Estimates, from a fitted model

# ML-estimated polycrystalline bulk modulus [GPa]; ML-estimated enthalpy of formation [eV/atom]
La3ZnO5 (P2_1/c, monoclinic), 120 -3.3
Fe(ClO3)3, 23 -0.30
ZnP, 80 -0.30
FePSe, 130 -0.43
Rb4Si24, 80 -0.07
CrFe22, 150 0.04
WF2, 80 -1.9
Mg0.97Ni0.03O, 160 -3.0
Pt3Y2, 140 -1.1
YbW2, 170 0.05
MnH8Br2O4, 23 -1.1
NaMnGa6RhO12, 170 -2.1
Li2CuO3, 78 -1.4
Cd22Ga, 48 0.00
YZnCu4, 110 -0.26
K2PtO2, 68 -1.3